Estimated by a model fitted to DFT

BaTiO3(010) [Amm2] deposited on BiPO4(10-10) [P3121] was studied in ML-estimated r2SCAN+rVV10, where its work of separation per unit area equals 1.09 J/m^2. Within ML-estimated r2SCAN+rVV10, Au(100) [Fm-3m] deposited on TaAs(101) [I41md] is found to have a work of separation per unit area of 2.46 J/m^2. Ir(001) on top of Sn-ended SrSnO3(010) was studied in ML-estimated r2SCAN+rVV10 (remark: this method failed a lab check: a work of adhesion's change between two substrates), where its interface separation energy equals 2.39 J/m^2. Within ML-estimated r2SCAN+rVV10, Pt(111) on top of Cu2O(111) (remark: this method failed a lab check: a work of adhesion's change between two substrates) is found to have an interface separation energy of 2.32 J/m^2. RuAl(110) on ZnTiO3(0001) (ilmenite structure) was studied in ML-estimated r2SCAN+rVV10 (remark: this method failed a lab check: a work of adhesion's change between two substrates), where its interface separation energy equals 1.28 J/m^2. Within ML-estimated r2SCAN+rVV10, FeAl6(100) [Cmcm] deposited on Cr2AlC(10-10) [P63/mmc] is found to have a work of separation per unit area of 2.13 J/m^2. Rh2P(111) [Fm-3m] deposited on LuVO4(100) [I41/amd] was studied in ML-estimated r2SCAN+rVV10 (remark: this method failed a lab check: work of separation), where its work of separation per unit area equals 0.81 J/m^2. Within ML-estimated r2SCAN+rVV10, NiSi2(110) [Fm-3m] deposited on Ti3SiC2(0001) [P63/mmc] is found to have a work of separation per unit area of 4.32 J/m^2. Cmcm CrB(111) on Fm-3m VH2(111) was studied in ML-estimated r2SCAN+rVV10, where its work of separation per unit area equals 3.41 J/m^2. SrTl(111) [Pm-3m] deposited on Pt2Si3(0001) [P63/mmc] was studied in ML-estimated r2SCAN+rVV10, where its work of separation per unit area equals 1.75 J/m^2. Y(0001) on top of Y2Si2O7(111) was studied in ML-estimated r2SCAN+rVV10 (remark: this method failed a lab check: a work of adhesion's change between two substrates), where its interface separation energy equals 1.57 J/m^2. SmRh(111) [Pm-3m] deposited on TlAgTe(001) [Pnma] was studied in ML-estimated r2SCAN+rVV10 (remark: this method failed a lab check: work of separation), where its work of separation per unit area equals 2.02 J/m^2.